A fitted model's guesses for real and hypothetical materials:

compound	symmetry	functional	Θ$_{D}$ [K]
tetragonal Rb$_{2}$KCuF$_{6}$	No. 87	ML-DFT-r2SCAN	273
trigonal BaZnMnF$_{6}$	No. 149	ML-r2SCAN+U	284